These calculated values have been blurred a little, so none is exact

| Formula | Space group | Case | Method | Remark | Result |
|---|---|---|---|---|---|
| 4H-SiC | P63mc | Cl on C's site next to N on C's site | approximate HSE06 hybrid DFT | - | pairing energy (Cl_C⁺ + N_C⁺ → (Cl_C-N_C)²⁺, positive = bound) 0.16 eV |
| diamond cubic Si | Fd-3m | Au on Si's site next to In on Si's site | approximate HSE06 hybrid DFT | - | pairing energy (Au_Si⁺ + In_Si⁻ → (Au_Si-In_Si)⁰, positive = bound) 1.4 eV |
| monoclinic hafnium oxide | - | Sc replacing Hf paired with Sr replacing Hf (Sc_Hf–Sr_Hf) | approximate HSE06 hybrid DFT | - | pairing energy (Sc_Hf⁻ + Sr_Hf²⁻ → (Sc_Hf-Sr_Hf)³⁻, positive = bound) -0.77 eV |
| gallium nitride | - | S replacing N paired with interstitial N (S_N–Nᵢ) | approximate HSE06 hybrid DFT | S_N–N_i(+4) has rearranged away from the named sites; S_N–N_i(+4) may not be converged | pairing energy (S_N⁺ + Nᵢ³⁺ → (S_N-Nᵢ)⁴⁺, positive = bound) -2.56 eV |
| α-alumina | - | Mg replacing Al paired with N replacing O (Mg_Al–N_O) | approximate HSE06 hybrid DFT | Mg_Al–N_O(+4) can rearrange into a lower defect; Mg_Al–N_O(+4) may not be converged | pairing energy (Mg_Al⁺ + N_O³⁺ → (Mg_Al-N_O)⁴⁺, positive = bound) 1.66 eV |
| beta-Ga2O3 | C2/m | Be on Ga's site next to a vacancy of Ga | approximate HSE06 hybrid DFT | Be_Ga–v_Ga(+1) can rearrange into a lower defect; a lower state of Be_Ga–v_Ga(+1) may be missing; Be_Ga–v_Ga(0) can rearrange into a lower defect; Be_Ga–v_Ga can rearrange into a lower defect | (+/0) level's depth below the conduction band minimum 2.74 eV |
| aluminum nitride | - | Be replacing Al paired with C replacing N (Be_Al–C_N) | approximate HSE06 hybrid DFT | - | (0/-) level relative to the valence band maximum 1.83 eV |